Estimates for ideal, clean interfaces

Within estimated r²SCAN+rVV10, orthorhombic BaCu₂Se₂(001) on tetragonal yttrium phosphate (110) is found to have an ideal work of separation (W_sep) of 0.61 J/m2.
cubic yttrium monoselenide (100) on orthorhombic BiCuS₂(001) was studied in estimated r²SCAN+rVV10 (remark: this method failed a lab check: work of separation), where its ideal work of separation (W_sep) equals 1.67 J/m2.
Within estimated r²SCAN+rVV10, monoclinic tantalum oxynitride (100) on rhombohedral barium hexafluorostannate (10-10) is found to have an ideal work of separation (W_sep) of 1.2 J/m2.
Within estimated r²SCAN+rVV10, orthorhombic Si₂CN₄(100) on monoclinic HgCdO₂(11-1) is found to have an ideal work of separation (W_sep) of 1.29 J/m2.
Within estimated r²SCAN+rVV10, C2/m NbAs2(20-1) on P4/mmm NbIr(101) is found to have an ideal work of separation (W_sep) of 3.15 J/m2.
Within estimated r²SCAN+rVV10, Al(111) on LiCl(001) (rock salt structure) (remark: this method failed a lab check: a work of adhesion's change between two substrates) is found to have a separation work of 0.25 J/m2.
Within estimated r²SCAN+rVV10, tetragonal dizirconium silicide (101) on cubic ruthenium aluminide (100) is found to have an ideal work of separation (W_sep) of 5.1 J/m2.
Within estimated r²SCAN+rVV10, Pm-3m CuAu3(100) on F-43m NbRuSb(110) (remark: this method failed a lab check: work of separation) is found to have an ideal work of separation (W_sep) of 2.77 J/m2.